Approximate values: calculated results with some random noise added.

System: F-43m ErNiSb (110) with a P42/mnm MgSb2O6 (100) overlayer (remark: 4f levels left out); functional: approximate r2SCAN+rVV10 with HSE06 band edges; band offset CBM(MgSb2O6) − CBM(ErNiSb): about -0.29 eV.
In the case of migration of the C_{O}–V_{O} pair in lithium tantalate (R3c, rhombohedral, rhombohedral, q=0) (remark: The lowest form's or the saddle's largest moves, in the smaller cell and then in HSE06, add up to over 0.8 Å, so HSE06's value is less sure), the (0 0 1) in-plane migration barrier from approximate r2SCAN is 2.06 eV.
As for an AgNbO3/K0.5Na0.5TaO3 heterostructure, pseudomorphic on AgNbO3(001), the band offset VBM(AgNbO3) − VBM(K0.5Na0.5TaO3) with approximate dielectric-dependent hybrid with spin–orbit coupling comes out at 0.82 eV.
In approximate r2SCAN, the change in the band offsets of In0.5Al0.5As relative to In0.5Ga0.5As associated with the Bi-on-As substitutional defect at the interface of In0.5Al0.5As on (001)-oriented In0.5Ga0.5As (incorporated dose: 1.44x10^14 at/cm2) is 0.00 eV.
Property: band offset VBM(InSb) − VBM(ZrO2); system: F-43m InSb(110) on P42/nmc ZrO2(100); approximate r2SCAN+rVV10 with HSE06 band edges value: about 3.71 eV.
For a system consisting of migration of the Si_{Cu}–V_{Cu} pair in copper (Fm-3m, cubic, fcc), the approximate r2SCAN E_f^vac is 0.97 eV.
In approximate HSE06 with spin–orbit coupling, the band offset CBM(In0.375Al0.625As0.4375Sb0.5625) − CBM(GaSb) associated with a GaSb/In0.375Al0.625As0.4375Sb0.5625 heterostructure, pseudomorphic on InAs(001) is about 0.2 eV.
For the double acceptor level (-/2-) above Ev of a B–vacancy defect pair (B_{Al}–V_{Al}) in wurtzite aluminum nitride (remark: B_Al–v_Al can rearrange into a lower defect), approximate r2SCAN yields about 2.19 eV.
Turning to Pd (111)/ML MoS2 (remark: this method failed a lab check: a barrier's change between two contacts, against spectra), the approximate r2SCAN+rVV10 with HSE06 band edges hole barrier height amounts to about 1.27 eV.
